At the ML-r²SCAN level, the (11-1) surface of BaGe(AsO4)2 [C2/m] shows a surface energy per unit area of 0.6 J/m².
According to ML-r²SCAN, Ba2MgNb4O9 [No. 123] has a heat of formation of -2.8 eV atom⁻¹.
According to ML-r2SCAN with HSE06's shift, B16Si13.9Li12.2O57.9 glass (remark: a learned potential made the glass; this method failed a lab check) has a predicted Tauc bandgap Eg of 7.3 eV.
At the ML-r2SCAN+rVV10 with HSE06 band edges level, a Ga vacancy (V_Ga) in AlGaSe3 [No. 162] (in the growth that favours it most) (remark: further charges may be stable) shows a formation energy with the Fermi level at midgap of 1.3 eV.
According to ML-HSE06, sodium tetrafluoroscandate [No. 230] has a predicted VBM–CBM gap of 9.0 eV.
According to ML-r2SCAN+U, Sr12Mn6O23 [P-1] has a mh* of 7 m0.
At the ML-r²SCAN level, a neutral Hg vacancy (V_Hg) in Ca5HgO6 [No. 12] (Hg-rich) shows an E_form of 3.2 eV.
At the ML-r²SCAN level, CaHfN2 [No. 166] shows a mh* of 0.5 m0.
At the ML model of the study of adsorption in HSE06 (starting from r2SCAN's structures) level, the (0001) surface of MnRh3Te8 [P-3m1] shows an E_ads(C) from HSE06 of 4.6 eV.
At the ML-r2SCANh level, ordered Mg3.5Hg3.5In2Ge7As11P5 [No. 5] shows an optical permittivity ε_opt of 12.
According to ML-r2SCAN with HSE06 band edges, a ScPt3/AlGaN2 (0001) Schottky contact (remark: this method failed a lab check) has an n-SBH of 2.3 eV.
At the ML-r²SCAN level, NbNiRhSc [No. 59] shows a bare plasma frequency ωpl of 4.0 eV.